Crystal	Symmetry	System	Functional	Remark	Result
Cu2ZnSiS4	I-42m	(102) surface, from the bulk band edges	ML-DFT-HSE06	-	ionization potential (IP) 6.05 eV
thortveitite-type Er<sub>2</sub>Si<sub>2</sub>O<sub>7</sub>	-	erbium vacancy diffusion, ion charge: 3, path: the easiest	ML-r2SCAN on a learned potential's paths	-	migration energy 1.52 eV
Co(0001) in contact with TiO<sub>2</sub>(101) (anatase type)	-	-	ML-r2SCAN+rVV10 with HSE06 band edges	-	Φ<sub>Bn</sub> 0.18 eV
Ag2 As5 Ni2 P1	No. 143	-	ML-r2SCAN+rVV10	-	bulk modulus B 96 GPa
Ti	No. 194	Os as a dilute alloying solute	ML-DFT-r2SCAN	-	ΔH<sub>sol</sub> (elemental solute reference) -0.43 eV
As1 La2 Sb2 Sc2	No. 129	-	ML-r2SCAN+rVV10	-	enthalpy of formation -1.32 eV per atom
As1 F6 K2 Li1	No. 225	-	ML-DFT-r2SCAN	-	modulus of rigidity 25.6 GPa
trigonal Ta<sub>2</sub>C(10-10)/cubic CaSe(100) interface, lattice match 2	-	-	ML-r2SCAN+rVV10	this method failed a lab check	W<sub>sep</sub> 1.58 J/m2
amorphous Al64Sr21Y15 oxide	-	-	ML-DFT-HSE06	a learned potential made the glass	predicted bandgap with tail states 5.03 eV
zinc-blende BN(100) with a cubic Rb<sub>2</sub>S(111) overlayer	-	-	ML-r2SCAN+rVV10 with HSE06 band edges	-	valence band offset of Rb<sub>2</sub>S with respect to BN 0.05 eV
Sn2O	P21/c	-	ML-r2SCAN+rVV10	-	enthalpy of formation -0.89 eV per atom
Ba2EuNpO6	P-1	-	ML-r2SCAN+U	-	predicted bandgap 0.42 eV
DyO<sub>1.09</sub>N<sub>0.27</sub>/GaN	-	-	ML-r2SCAN with hybrid band edges	a learned potential made the glass; this method failed a lab check; 4f levels left out	electron injection barrier 0.98 eV
Ag2GaBSe4	I-4	-	ML-DD-r2SCANH with spin-orbit coupling	-	predicted bandgap 2.08 eV
CdS<sub>0.6875</sub>Te<sub>0.3125</sub>–InP heterointerface grown on AlAs(001)	-	-	ML-HSE06 + SOC	this method failed a lab check	conduction band offset of InP with respect to CdS<sub>0.6875</sub>Te<sub>0.3125</sub> 0.28 eV
Hf1 Nd2 O5	No. 62	-	ML-r2SCAN+U	-	modulus of rigidity 63 GPa
O4 Pa1 Pr1	No. 166	-	ML-DFT-r2SCAN	-	high-frequency relative permittivity 4.96
face-centered cubic Al(111) on a cubic GaP(110) substrate	-	-	ML-r2SCAN+rVV10 with HSE06 band edges	this method failed a lab check	Φ<sub>Bn</sub> 1.21 eV
tetragonal MnF<sub>2</sub>(100) with a rhombohedral IrF<sub>3</sub>(01-12) overlayer	-	-	ML-r2SCAN+rVV10 with HSE06 band edges	-	valence band offset of IrF<sub>3</sub> with respect to MnF<sub>2</sub> 1.15 eV
N1 Nb1	No. 109	-	ML-DFT-r2SCAN	-	high-frequency relative permittivity 23.4
Br1 O3 Rb1 U1	No. 11	-	ML-DFT-HSE06	-	predicted bandgap 3.46 eV
Hf1 Mg4 S9 Tl2	No. 174	-	ML-DFT-r2SCAN	-	conduction-band effective mass 0.50 m_0
Hg1 Ni1 O2	No. 12	-	ML-DFT-r2SCAN	-	κ<sub>L</sub> (avg., isotopically pure, 300 K, r2SCAN-BTE) 18.8 W m-1 K-1
amorphous Ca48Si29Sr23 oxynitride with 24% N	-	-	ML-DFT-r2SCAN	a learned potential made the glass	static dielectric constant ε<sub>0</sub> 13.0